A fitted model's guesses (not calculations)

ML-r2SCAN predicts that Sn$_4$H$_3$ (R-3m, No. 166) has a bulk resistivity at room temperature of 24.2 μΩ·cm.